Estimated by a model fitted to DFT

monoclinic HfO2 (space group P21/c), Nb_Hf-W_Hf complex
functional: ML-HSE06
binding energy of the -1 complex: 0.08 eV

wurtzite ZnO, Ag substituting for Zn paired with a Cu_i interstitial
functional: ML-predicted HSE06
remark: shallow levels aren't counted
thermodynamic +1/0 level above the valence band: 1.39 eV

4H-SiC, F at a site normally held by Si next to substitutional P on the C site
functional: estimated HSE06
remark: shallow levels aren't counted
0/-1 level, VBM-referenced: 2.58 eV

low quartz (SiO2), nearest-neighbor pair of a hydrogen interstitial and a gallium atom occupying a silicon site
functional: estimated HSE06
binding energy of the +1 complex: 0.66 eV

HfZrO4 (space group Pc), nearest-neighbor pair of nitrogen in place of one oxygen atom and substitutional germanium on the hafnium sublattice, an ordered alloy
functional: ML-predicted HSE06
binding energy (positive if they attract) (Ge_Hf(0) + N_O(+1) → Ge_Hf–N_O(+1)): 1.07 eV

h-BN (space group P63/mmc), substitutional Cu on the B site directly beside a single B atom replacing N
functional: estimated HSE06
binding energy of the pair in charge state -3: -0.88 eV

β-Ga2O3, C_O-Nb_Ga pair
functional: ML-HSE06
remark: shallow levels aren't counted
transition level for +2/+1 relative to the VBM: 2.57 eV

2H-WS2 (space group P63/mmc), In occupying one W site with an extra K atom between lattice sites as its nearest neighbour
functional: surrogate HSE06
pair binding energy for a Fermi level at the valence band's top: 0.57 eV